Compound & Method & Remark & DC dielectric constant \\
\hline
amorphous Ga52Zn41Sn7 oxide & ML-r2SCAN & a learned potential made the glass & 12.3 \\
amorphous Al55Si33Ta12 oxynitride with 27% N & ML-r2SCAN & a learned potential made the glass & 9.1 \\
a-Hf$_{0.97}$Al$_{0.03}$O$_{1.142}$N$_{0.562}$ & ML-r2SCAN & a learned potential made the glass & 23.0 \\
amorphous Al37Hf27Zr18Si18 oxide & ML-r2SCAN & a learned potential made the glass & 12.4 \\
a-Zn$_{9}$Si$_{29}$Sb$_{20}$Se$_{42}$ & ML-r2SCAN & a learned potential made the glass & 13.2 \\
a-Zr$_{8}$Se$_{92}$ & ML-r2SCAN & a learned potential made the glass & 9.6 \\
a-Ta$_{44}$Cu$_{8}$H$_{48}$ (1.426 g/cc) & ML-r2SCAN & a learned potential made the glass & 14.3 \\
a-(SnO$_{2}$)$_{0.94}$(GeO$_{2}$)$_{0.06}$ & ML-r2SCAN & a learned potential made the glass & 14.5 \\